# ML estimates (not simulated directly)

At the ML-r2SCAN+rVV10 shifted to the HSE06 gap level, La3YSe6 (R-3) shows an E_onset (direct absorption, α = 10/μm) of 3.4 eV.

According to ML-r2SCAN+rVV10 shifted to the HSE06 gap, Zn2NBr (P6_3/mmc) has an E_onset (direct absorption, α = 10/μm) of 4.3 eV.

According to ML-r2SCAN+rVV10 shifted to the HSE06 gap, K5InCl6 (C2/m) has an E_onset (direct absorption, α = 10/μm) of 4.8 eV.

According to ML-r2SCAN+rVV10 shifted to the HSE06 gap, K3Sr2PaTe6 (C2/m) has an E_onset (direct absorption, α = 10/μm) of 2.6 eV.